Estimated by a model fitted to DFT

Q: What does ML-HSE06 hybrid DFT give for the Cr(i)–Mg(Ga) complex in gallium nitride (GaN) (remark: shallow levels aren't counted)?
A: The trap level Et − Ev (1+/0) is 2.25 eV.

Task: estimate the ML-predicted HSE06 hybrid DFT result for the Hf(In)–Ga(P) complex in indium phosphide (InP) (remark: shallow levels aren't counted).
Answer: acceptor ionization energy (0/1-) 0.8 eV

Task: estimate the estimated HSE06 hybrid DFT result for the Ge(Al)–Ba(Al) complex in aluminum nitride (AlN) (remark: shallow levels aren't counted).
Answer: trap level Et − Ev (2+/1+) 0.61 eV

Task: estimate the ML-predicted HSE06 hybrid DFT result for the Pd(Si)–N(Si) complex in silicon (Si) (remark: shallow levels aren't counted).
Answer: acceptor ionization energy (0/1-) 0.62 eV

Q: What does ML-HSE06 hybrid DFT give for the Ga(S)–Ag(Mo) complex in molybdenite (molybdenum disulfide) (space group P6_3/mmc, hexagonal) (remark: shallow levels aren't counted)?
A: The acceptor ionization energy (0/1-) is 0.62 eV.

Q: What does ML-predicted HSE06 hybrid DFT give for the Nb(Y)–N(O) complex in bixbyite yttrium oxide (remark: shallow levels aren't counted)?
A: The trap level Et − Ev (5+/4+) is 0.82 eV.

Q: What does surrogate HSE06 hybrid DFT give for the O(i)–Na(Al) complex in alpha-alumina (space group R-3c, rhombohedral) (remark: shallow levels aren't counted)?
A: The trap level Et − Ev (2-/4-) is 4.96 eV.

Q: What does ML-predicted HSE06 hybrid DFT give for the Cr(i)–N(C) complex in 4H-silicon carbide (remark: shallow levels aren't counted)?
A: The trap level Et − Ev (3+/2+) is 0.36 eV.

Q: What does estimated HSE06 hybrid DFT give for Si on Hf's site next to interstitial Co in monoclinic HfO2 (space group P21/c) (remark: shallow levels aren't counted)?
A: The trap level Et − Ev (2+/1+) is 2.79 eV.

Q: What does ML-HSE06 hybrid DFT give for the Mn(i)–Ba(Ge) complex in hexagonal germanium dioxide (remark: shallow levels aren't counted)?
A: The trap level Et − Ev (2+/1+) is 0.8 eV.

Q: What does estimated HSE06 hybrid DFT give for the V(O)–K(Si) complex in alpha-quartz silica (space group P3_221, trigonal) (remark: shallow levels aren't counted)?
A: The trap level Et − Ev (1-/2-) is 5.06 eV.

Task: estimate the ML-HSE06 hybrid DFT result for the Ti(B)–I(N) complex in zinc-blende boron nitride (remark: shallow levels aren't counted).
Answer: trap level Et − Ev (2+/1+) 3.04 eV

Q: What does estimated HSE06 hybrid DFT give for the La(Zr)–Ga(Zr) complex in ordered Hf0.5Zr0.5O2 (space group Pc, monoclinic) (ordered arrangement of the alloy atoms) (remark: shallow levels aren't counted)?
A: The trap level Et − Ev (2-/4-) is 5.51 eV.

Task: estimate the ML-estimated HSE06 hybrid DFT result for the Cu(Ga)–Al(Ga) complex in β-gallium oxide (space group C2/m, monoclinic) (remark: shallow levels aren't counted).
Answer: acceptor ionization energy (0/1-) 1.74 eV

Task: estimate the ML-predicted HSE06 hybrid DFT result for the V(Be)–Sb(Be) complex in wurtzite beryllium oxide (space group P6_3mc, hexagonal) (remark: shallow levels aren't counted).
Answer: trap level Et − Ev (1+/1-) 4.26 eV

Task: estimate the ML-estimated HSE06 hybrid DFT result for the C(i)–Re(Ga) complex in CuAu-I ordered In0.5Ga0.5As (space group P-4m2, tetragonal) (ordered arrangement of the alloy atoms) (remark: shallow levels aren't counted).
Answer: trap level Et − Ev (1+/0) 0.32 eV

Task: estimate the ML-HSE06 hybrid DFT result for B on Si's site next to F on Si's site in zinc-blende SiGe (space group F-43m) (an ordered alloy) (remark: shallow levels aren't counted).
Answer: trap level Et − Ev (1-/2-) 1.03 eV

Q: What does surrogate HSE06 hybrid DFT give for the Se(O)–Ga(La) complex in hexagonal lanthanum oxide (remark: shallow levels aren't counted)?
A: The trap level Et − Ev (0/2-) is 4.45 eV.

Task: estimate the estimated HSE06 hybrid DFT result for Al on W's site next to interstitial Cu in 2H-WS2 (space group P63/mmc) (remark: shallow levels aren't counted).
Answer: acceptor ionization energy (0/1-) 0.05 eV

Q: What does surrogate HSE06 hybrid DFT give for Li on Si's site next to N on O's site in ZrSiO4 (space group I41/amd) (remark: shallow levels aren't counted)?
A: The trap level Et − Ev (2+/1+) is 1.97 eV.

Task: estimate the ML-predicted HSE06 hybrid DFT result for a vacancy of O next to interstitial Fe in cubic Sc2O3 (space group Ia-3) (remark: shallow levels aren't counted).
Answer: trap level Et − Ev (1+/0) 4.33 eV

Q: What does ML-predicted HSE06 hybrid DFT give for the Cr(i)–N(O) complex in rutile titanium dioxide (remark: shallow levels aren't counted)?
A: The trap level Et − Ev (8+/7+) is 1.1 eV.

Task: estimate the ML-estimated HSE06 hybrid DFT result for Mg on Hf's site next to Y on Si's site in HfSiO4 (space group I41/amd) (remark: shallow levels aren't counted).
Answer: trap level Et − Ev (2+/1+) 0.06 eV

Task: estimate the surrogate HSE06 hybrid DFT result for the W(Zr)–Ga(Zr) complex in monoclinic zirconia (remark: shallow levels aren't counted).
Answer: trap level Et − Ev (1+/0) 3.24 eV